These calculated values have been blurred a little, so none is exact.

If approximate r2SCAN is used for the Ni host with N solute at T = 650 K, the resulting segregation energy at the deepest site is -1.24 eV.
Approximate r²SCAN+rVV10 with HSE06 band edges | a MgAl$_2$S$_4$/Mo$_{0.5}$W$_{0.5}$S$_2$ van der Waals heterostructure (remark: this method failed a lab check: barrier for holes) | hole barrier from the lower sheet into the upper | -0.09 eV
For 1L-MoS$_2$/Ti(10$\bar{1}$0) (remark: the sheet didn't stay whole; this method failed a lab check: a barrier's change between two contacts, against spectra), the electron barrier at the approximate r²SCAN+rVV10 with HSE06 band edges level of theory is about 1.2 eV.
The approximate HSE06 number for the migration barrier (along [1 -1 -1]) of Cu hopping between interstitial positions in yttrium aluminium garnet (Ia$\bar{3}$d, #230, garnet, +2 charge state, unpaired electrons: 1) is about 0.93 eV.
What does approximate PBE0 give for the binding energy (positive if they attract) (Hf_La(+1) + O_i(0) → Hf_La–O_i(+1)) of an O interstitial complexed with substitutional Hf on the La site in A-type lanthanum sesquioxide? about 0.2 eV.
The hole barrier from the lower sheet into the upper for a BiOCl/ZrNCl van der Waals heterostructure (remark: this method failed a lab check: barrier for holes), according to approximate r²SCAN+rVV10 with HSE06 band edges, is about 0.57 eV.
The top of the highest hop in which the guest moves that approximate r2SCAN assigns to diffusion of the $\mathrm{W_{Al}}$-$\mathrm{V_{Al}}$ complex in aluminium (Fm$\bar{3}$m, #225, fcc) is 2.8 eV.
For reference, the approximate HSE06 metastable transition level below conduction band (-1/-2) for substitutional Ti on the Zr site complexed with substitutional Sr on the Zr site in monoclinic zirconium(IV) oxide (P2$_1$/c, #14) is 4.22 eV.
Note that the approximate HSE06 with spin–orbit coupling shift of the electron barrier for Sn for Si in plane 3 (site 2, with 4 Si as neighbours) at a contact of amorphous Mo0.33Si0.67 on Si, sample 2 is about 0.1 eV.
The approximate HSE06 functional places the transition level above valence band (-1/-2) for Sc on Hf's site next to W on Hf's site in HfZrO4 (Pc, an ordered alloy) at about 4.70 eV.
